{"compound": "W(110) bonded to MoO3(100) (molybdite structure)", "method": "ML-r²SCAN+rVV10 with HSE06 band edges", "electron Schottky barrier [eV]": 0.35}
{"compound": "Ir(111) bonded to Bi2O3(010) (bismite structure)", "method": "ML-r²SCAN+rVV10 with HSE06 band edges", "electron Schottky barrier [eV]": 1.52}
{"compound": "Pb(111) bonded to MgSiN2(100) (β-NaFeO2 structure)", "method": "ML-r²SCAN+rVV10 with HSE06 band edges", "electron Schottky barrier [eV]": 3.25}
{"compound": "CuZn(110) on ZrO2(−111) (baddeleyite structure)", "method": "ML-r²SCAN+rVV10 with HSE06 band edges", "electron Schottky barrier [eV]": 1.48}
{"compound": "Pb(001) on YOF(0001) (rhombohedral oxyfluoride structure)", "method": "ML-r²SCAN+rVV10 with HSE06 band edges", "electron Schottky barrier [eV]": 2.85}
{"compound": "Pt3Sn(111) on ThO2(111) (fluorite structure)", "method": "ML-r²SCAN+rVV10 with HSE06 band edges", "electron Schottky barrier [eV]": 3.14}
{"compound": "V(110) bonded to BaWO4(001) (scheelite structure)", "method": "ML-r²SCAN+rVV10 with HSE06 band edges", "electron Schottky barrier [eV]": 1.39}
{"compound": "CuZn(110) bonded to Mg2SiO4(100) (olivine structure)", "method": "ML-r²SCAN+rVV10 with HSE06 band edges", "electron Schottky barrier [eV]": 3.43}
{"compound": "Zn(0001) bonded to KBr(110) (rock salt structure)", "method": "ML-r²SCAN+rVV10 with HSE06 band edges", "electron Schottky barrier [eV]": 2.50}
{"compound": "Ce(111) bonded to ZrO2(210) (polar orthorhombic hafnia structure)", "method": "ML-r²SCAN+rVV10 with HSE06 band edges", "electron Schottky barrier [eV]": 1.05}
{"compound": "Cd(0001) bonded to LiYF4(112) (scheelite structure)", "method": "ML-r²SCAN+rVV10 with HSE06 band edges", "electron Schottky barrier [eV]": 3.64}
{"compound": "TiAl(101) bonded to NaTaO3(001) (orthorhombic perovskite structure)", "method": "ML-r²SCAN+rVV10 with HSE06 band edges", "electron Schottky barrier [eV]": -0.04}